The (01-18) surface of LaY4Al2 [R-3m] was studied in ML-DFT-r2SCAN, where its E_vac − EF equals 3.20 eV.
the tetragonal Gd8Hf4Mg6Al3Fe3 (110) surface [P4/mmm, No. 123] was studied in ML-DFT-r2SCAN, where its E_vac − EF equals 3.40 eV.
Within ML-DFT-r2SCAN, the tetragonal HfRhPdZn (101) surface [I-4m2, No. 119] is found to have an E_vac − EF of 4.38 eV.
Within ML-DFT (LDA), the (0001) surface of Zn2Cu6Au [P-3m1] is found to have an E_vac − EF of 4.99 eV.